# Properties predicted by machine learning for possibly hypothetical materials (not calculations)

Au2Ag4Cr7Zn7 in I-4m2 / ML-r2SCAN / formation enthalpy 0.0 eV per atom
Cr2Ag3Pd3 in Cmme / ML-r2SCAN / formation enthalpy -0.1 eV per atom